## HfGe₂ (Immm), neutral missing hafnium atom, μ_Hf at the Hf-rich limit
ML-DFT (r2SCAN) results
total moment difference (final − initial): 0.00 μ_B

## NbAcO₄ (P2/c), neutral missing niobium atom, μ_Nb at the Nb-rich limit
ML-DFT (r2SCAN) results
total moment difference (final − initial): 1.03 μ_B

## Cu₃Ni (Pm3̄m), neutral missing nickel atom, μ_Ni at the Ni-rich limit
ML-DFT (r2SCAN) results
total moment difference (final − initial): 0.00 μ_B

## WUB₄ (Pbam), neutral missing uranium atom, μ_U at the U-rich limit
ML-DFT (r2SCAN) results
total moment difference (final − initial): 1.19 μ_B

## Bi₂₄Fe₇HfY₂ (P2₁/m), neutral missing iron atom, μ_Fe at the Fe-rich limit
ML-DFT (r2SCAN) results
total moment difference (final − initial): 2.59 μ_B

## In₃IrPt (I4mm), neutral missing iridium atom, μ_Ir at the Ir-rich limit
ML-DFT (r2SCAN) results
total moment difference (final − initial): -0.01 μ_B

## Nb4C3P (Pm-3m), neutral P vacancy, P-rich
ML-DFT (r2SCAN) results
total moment difference (final − initial): 0.00 μ_B

## Ga₄Ti₃C₆ (R3̄m), neutral missing titanium atom, μ_Ti at the Ti-rich limit
ML-DFT (r2SCAN) results
total moment difference (final − initial): 0.00 μ_B

## Ba₃SiO₅ (I4/mcm), neutral missing oxygen atom, μ_O at the O-rich limit
ML-DFT (r2SCAN) results
total moment difference (final − initial): 0.00 μ_B

## RhB (Pnma), neutral missing rhodium atom, μ_Rh at the Rh-rich limit
ML-DFT (r2SCAN) results
total moment difference (final − initial): 0.00 μ_B

## Sr3Tl4Zn3Cd3F22 (P-1), neutral Sr vacancy, Sr-rich
ML-DFT (r2SCAN) results
total moment difference (final − initial): 0.72 μ_B

## CuFeSe4 (P21/c), neutral Se vacancy, Se-rich
ML-r2SCAN+rVV10 results
total moment difference (final − initial): 0.02 μ_B